Estimated by a model fitted to DFT

Formula	Method	Remark	Work of interfacial separation [J m⁻²]
Pnma Ir2Si(001) on R3m NiS(11-20)	ML-r2SCAN+rVV10	-	2.31
CoSn(10-10) deposited on FeB(001)	ML-r2SCAN+rVV10	-	3.09
I-42m Cu2HgGeS4(110) on Fddd Sc2S3(001)	ML-r2SCAN+rVV10	-	0.9
Ta(110) deposited on YB4(100)	ML-r2SCAN+rVV10	-	3.13
P63/mcm Zr5Ge3(10-10) on P-3m1 Cs2PtC2(10-10)	ML-r2SCAN+rVV10	this method failed a lab check: work of separation	0.68
Fm-3m Cu(111) on P4/nmm ZrSiS(001)	ML-r2SCAN+rVV10	-	1.27
P6/mmm YSi2(11-20) on P4/mmm TiAlN2(001) [rock salt (100)]	ML-r2SCAN+rVV10	-	1.59
MoSi2(101) deposited on V3Si(110)	ML-r2SCAN+rVV10	-	4.81
Ti5Te4(110) deposited on Pd5B2(100)	ML-r2SCAN+rVV10	-	1.77
Nb3B2(100) deposited on PdCoO2(01-12)	ML-r2SCAN+rVV10	-	3.64
SiC(110) [F-43m] deposited on LiO(0001)	ML-r2SCAN+rVV10	-	1.31
SrTl(111) deposited on Co2FeAl(100)	ML-r2SCAN+rVV10	-	2.33
Cmcm Nb2B3(010) on Pm-3m HoHg(110)	ML-r2SCAN+rVV10	-	3.16
CuS(0001) deposited on Zr2InN(10-10)	ML-r2SCAN+rVV10	-	2.11
PdCoO2(01-12) deposited on Na(100)	ML-r2SCAN+rVV10	-	1.39
C2/m Ni3Sn4(001) on Fm-3m CaSe(100)	ML-r2SCAN+rVV10	this method failed a lab check: work of separation	0.68